orthorhombic Y2AlTe (space group Cmcm)
functional: ML-r2SCAN+rVV10
unscreened plasma frequency: 2.67 eV

orthorhombic Hf2Sr3Cu3 (space group Pmmm)
functional: ML-r²SCAN
unscreened plasma frequency: 2.74 eV

monoclinic Ba2Zn2Cu4Pd (space group C2/m)
functional: ML-r²SCAN
unscreened plasma frequency: 3.85 eV

orthorhombic Nb2Ru5Si (space group Pbam)
functional: ML-r²SCAN
unscreened plasma frequency: 3.30 eV

hexagonal Ti3IrMn3Ge2 (space group P-62m)
functional: ML-r²SCAN
unscreened plasma frequency: 2.36 eV

Y2Au6Al (space group P-3m1)
functional: ML-r²SCAN
unscreened plasma frequency: 4.91 eV

CaMgRhIn3 (space group Pmma)
functional: ML-r²SCAN
unscreened plasma frequency: 4.15 eV

orthorhombic Sr2PdPtBi4 (space group Amm2)
functional: ML-r2SCAN+rVV10
unscreened plasma frequency: 3.61 eV

monoclinic CoZn2In (space group P21/c)
functional: ML-r²SCAN
unscreened plasma frequency: 2.12 eV

triclinic Cu4SiPdAu4 (space group P-1)
functional: ML-r²SCAN
unscreened plasma frequency: 5.62 eV

tetragonal RuRhPdGe (space group I-4m2)
functional: ML-r²SCAN
unscreened plasma frequency: 4.74 eV

cubic Nb2Cr2IrRu3 (space group Fm-3m)
functional: ML-r²SCAN
unscreened plasma frequency: 3.08 eV

tetragonal NbV3Mo2 (space group P4/mmm)
functional: ML-r²SCAN
unscreened plasma frequency: 6.46 eV

tetragonal Ca2Fe3AuAs4 (space group P-4m2)
functional: ML-r²SCAN
unscreened plasma frequency: 2.11 eV

monoclinic La8PdZn2 (space group C2/m)
functional: ML-r2SCAN+rVV10
unscreened plasma frequency: 2.34 eV

tetragonal FeRu4Zn2Sn (space group P4/mmm)
functional: ML-r²SCAN
unscreened plasma frequency: 3.98 eV

Ba3Y3Mg (space group Cmcm)
functional: ML-r²SCAN
unscreened plasma frequency: 1.44 eV

orthorhombic FeK5 (space group Cmmm)
functional: ML-r²SCAN
unscreened plasma frequency: 2.73 eV

tetragonal Ni4Pt4Te (space group I4/mmm)
functional: ML-r²SCAN
unscreened plasma frequency: 4.49 eV

monoclinic LaAlSi5Sb2Mo5 (space group Pm)
functional: ML-r²SCAN
unscreened plasma frequency: 2.08 eV

trigonal La3InS2 (space group P-3m1)
functional: ML-r2SCAN+rVV10
unscreened plasma frequency: 2.55 eV

Mn3Al2VSi3C3 (space group Pm)
functional: ML-r²SCAN
unscreened plasma frequency: 2.26 eV

monoclinic ScPt8P2 (space group C2/m)
functional: ML-r²SCAN
unscreened plasma frequency: 3.64 eV

tetragonal Mg5In4Ge (space group P4/mmm)
functional: ML-r²SCAN
unscreened plasma frequency: 8.75 eV